Surrogate-model predictions for possibly hypothetical materials.

According to ML-r2SCAN meta-GGA, CsPt50 (I4/m) has a shear modulus of 50 GPa. At the ML-r2SCAN meta-GGA level, crystalline Ta3NbN4 on amorphous HfSiO4 (remark: a learned potential made the glass) shows a unrelaxed work of separation of 0.70 J/m².